Machine-learning estimates, not calculations

crystal & functional & remark & work of separation [J m-2] \\
\hline
film of Ga$_2$O$_3$(100) (C2/m) on SrZrO$_3$(100) (Pm$\bar{3}$m) & ML-r2SCAN+rVV10 & - & 1.83 \\
film of YSi$_2$(001) (I4$_1$/amd) on TaC(100) (Fm$\bar{3}$m) & ML-r2SCAN+rVV10 & - & 1.46 \\
film of Cu$_3$Sn(001) (Pmmn) on BaCu$_2$Se$_2$(100) (Pnma) & ML-r2SCAN+rVV10 & this method failed a lab check: work of separation & 1.49 \\
film of ScPd$_3$(111) (Pm$\bar{3}$m) on Ti(10$\bar{1}$1) (P6$_3$/mmc) & ML-r2SCAN+rVV10 & - & 4.01 \\
Pt$_3$Sn(111) coating on TiSi(110) (FeB structure) & ML-r2SCAN+rVV10 & this method has passed no lab check, and failed one on pairs that react & 3.31 \\
film of ScGe$_2$(010) (Cmcm) on SrAgP(0001) (P6$_3$/mmc) & ML-r2SCAN+rVV10 & this method failed a lab check: work of separation & 1.54 \\
film of Cu$_2$CdSiTe$_4$(001) (I$\bar{4}$2m) on CsBr(110) (Pm$\bar{3}$m) & ML-r2SCAN+rVV10 & - & 0.35 \\
P63/mmc Zr(10-10) on P-3m1 Ag2F(01-11) & ML-r2SCAN+rVV10 & - & 3.54 \\